Surrogate-model predictions.

Ba9La9Cu3Sb16 (110) (space group I-43d), from the bulk band edges by ML-HSE06 → ionization potential 3.61 eV
Sm2SiO4(CN2) (space group P-1), (21-2) face, from the bulk band edges by ML-r2SCAN (remark: 4f levels left out) → ionization potential 6.16 eV
CaFeOSe (013) (space group Pnma), from the bulk band edges by ML-HSE06 → ionization potential 5.09 eV
Ac4Ta3NbO16 (space group C2), (001) surface, from the bulk band edges by ML-HSE06 → ionization potential 6.97 eV